Within ML-r²SCAN, amorphous Al83Fe17 oxide (remark: a learned potential made the glass) is found to have a low-frequency dielectric constant of 10.

amorphous Y22.5Nb11.3Ti1.4O64.8 was studied in ML-r²SCAN (remark: a learned potential made the glass), where its low-frequency dielectric constant equals 21.

amorphous Hf32.3Te1O66.7 was studied in ML-r²SCAN (remark: a learned potential made the glass), where its low-frequency dielectric constant equals 19.

Within ML-r²SCAN, amorphous Bi17.2Ta14.5Hf2O66.2 (remark: a learned potential made the glass) is found to have a low-frequency dielectric constant of 25.

amorphous Ti79Ta21 oxide was studied in ML-r²SCAN (remark: a learned potential made the glass), where its low-frequency dielectric constant equals 29.

amorphous InTeSe (atomic ratio In:Te:Se = 33:38:29) was studied in ML-r²SCAN (remark: a learned potential made the glass), where its low-frequency dielectric constant equals 21.

Within ML-r²SCAN, amorphous Y27.6Hf5.6Nb4.1O62.8 (remark: a learned potential made the glass) is found to have a low-frequency dielectric constant of 20.

amorphous AsSbS (atomic ratio As:Sb:S = 27:40:33) was studied in ML-r²SCAN (remark: a learned potential made the glass), where its low-frequency dielectric constant equals 24.

amorphous Zn55Ga36Sn9 oxide was studied in ML-r²SCAN (remark: a learned potential made the glass), where its low-frequency dielectric constant equals 13.

amorphous Zn61Mg39 oxide was studied in ML-r²SCAN (remark: a learned potential made the glass), where its low-frequency dielectric constant equals 11.

Within ML-r²SCAN, amorphous Si41Mo20Se26Te13 (remark: a learned potential made the glass) is found to have a low-frequency dielectric constant of 12.

melt-quenched amorphous Hf₉Mo₂₅Se₆₆ was studied in ML-r²SCAN (remark: a learned potential made the glass), where its low-frequency dielectric constant equals 14.

Within ML-r²SCAN, amorphous Sn11.4Ta10.4Si9.8O68.4 (remark: a learned potential made the glass) is found to have a low-frequency dielectric constant of 11.

amorphous Al18.6B15.7Ca7O58.6 was studied in ML-r²SCAN (remark: a learned potential made the glass), where its low-frequency dielectric constant equals 7.1.

amorphous Te28.2Y6.9Al5.2O29.8N29.8 was studied in ML-r²SCAN (remark: a learned potential made the glass), where its low-frequency dielectric constant equals 19.

Within ML-r²SCAN, amorphous Nb21.2Si5.7Ti3O70.2 (remark: a learned potential made the glass) is found to have a low-frequency dielectric constant of 18.

Within ML-r²SCAN, amorphous La68Ta32 oxide (remark: a learned potential made the glass) is found to have a low-frequency dielectric constant of 23.

amorphous Al30.1Nb7.1O62.8 was studied in ML-r²SCAN (remark: a learned potential made the glass), where its low-frequency dielectric constant equals 11.

amorphous Nb22.4P4.9Si1.4O71.2 was studied in ML-r²SCAN (remark: a learned potential made the glass), where its low-frequency dielectric constant equals 18.

amorphous Si52Ta31Hf17 oxide was studied in ML-r²SCAN (remark: a learned potential made the glass), where its low-frequency dielectric constant equals 8.

amorphous B28.9Si7.2Na4O59.8 was studied in ML-r²SCAN (remark: a learned potential made the glass), where its low-frequency dielectric constant equals 4.2.

amorphous Hf19.4Nb7.6B7.6O57.5N7.8 was studied in ML-r²SCAN (remark: a learned potential made the glass), where its low-frequency dielectric constant equals 18.

Within ML-r²SCAN, amorphous Ba32S44Se24 (remark: a learned potential made the glass) is found to have a low-frequency dielectric constant of 14.

Within ML-r²SCAN, amorphous Si25.8Al5.9La3.1O65.2 (remark: a learned potential made the glass) is found to have a low-frequency dielectric constant of 5.8.

Within ML-r²SCAN, amorphous As79Al21 oxide (remark: a learned potential made the glass) is found to have a low-frequency dielectric constant of 7.4.

amorphous Zr15La8.7Si7.3Hf3.8O65.2 was studied in ML-r²SCAN (remark: a learned potential made the glass), where its low-frequency dielectric constant equals 19.

amorphous Zr16.7Ti12.3Hf4.3O66.7 was studied in ML-r²SCAN (remark: a learned potential made the glass), where its low-frequency dielectric constant equals 25.

amorphous GeAsSbSe (atomic ratio Ge:As:Sb:Se = 13:11:50:26) was studied in ML-r²SCAN (remark: a learned potential made the glass), where its low-frequency dielectric constant equals 33.

Within ML-r²SCAN, amorphous Al38Y32Si30 oxynitride with 11% N (remark: a learned potential made the glass) is found to have a low-frequency dielectric constant of 11.

amorphous Si87Al13 oxynitride with 34% N was studied in ML-r²SCAN (remark: a learned potential made the glass), where its low-frequency dielectric constant equals 5.8.

amorphous Zn72Si22Mg6 oxide was studied in ML-r²SCAN (remark: a learned potential made the glass), where its low-frequency dielectric constant equals 10.

Within ML-r²SCAN, amorphous As5Se64Te31 (remark: a learned potential made the glass) is found to have a low-frequency dielectric constant of 18.